Neural-network predictions (not first-principles results)

ML-r2SCAN predicts that Lu₂Mg₂SrN₄ [Cm] (at 300 K) has a phononic thermal diffusivity of 2.77 mm²/s.
ML-r²SCAN+rVV10 gives InBaNaTe₂ [P3m1] (at 300 K) a phononic thermal diffusivity of 1.04 mm²/s.
ML-r2SCAN gives Al6Zn3CoS13 [P-1] (at 300 K) a phononic thermal diffusivity of 3.43 mm²/s.
ML-r²SCAN+U gives manganic phosphate [Cmcm] (at 300 K) a phononic thermal diffusivity of 4.2 mm²/s.
ML-r2SCAN gives Ta₂TiUO₁₀ [Fddd] (at 300 K) a phononic thermal diffusivity of 1.17 mm²/s.
ML-r2SCAN predicts that ZrTh₂Ca₃N₆ [C2/m] (at 300 K) has a phononic thermal diffusivity of 2.03 mm²/s.
ML-r2SCAN gives La3As2O7Br [P42/mnm] (at 300 K) a phononic thermal diffusivity of 0.78 mm²/s.
ML-r2SCAN predicts that AlInCdSe₂S₂ [C2] (at 300 K) has a phononic thermal diffusivity of 3.17 mm²/s.
ML-r²SCAN+rVV10 predicts that TlCuIn2Se4 [I-4] (at 300 K) has a phononic thermal diffusivity of 0.55 mm²/s.
ML-r²SCAN+U predicts that Ni₉Li₅Cs₁₄F₃₈ [C2] (at 300 K) has a phononic thermal diffusivity of 0.356 mm²/s.
ML-r2SCAN predicts that YOS [Cmce] (at 300 K) has a phononic thermal diffusivity of 2.93 mm²/s.
ML-r2SCAN predicts that In₂Sr₂SiO₇ [P2₁] (at 300 K) has a phononic thermal diffusivity of 0.68 mm²/s.
ML-r2SCAN predicts that ZnInAlSe4 [I-4] (at 300 K) has a phononic thermal diffusivity of 4.3 mm²/s.
ML-r2SCAN predicts that Gd₂SeS₆ [P2/c] (at 300 K) has a phononic thermal diffusivity of 1.19 mm²/s.
ML-r²SCAN+rVV10 predicts that NdKTe₄ [P4/nbm] (at 300 K) has a phononic thermal diffusivity of 1.23 mm²/s.
ML-r²SCAN+rVV10 predicts that Tl₇S₁₀ [R3] (at 300 K) has a phononic thermal diffusivity of 0.280 mm²/s.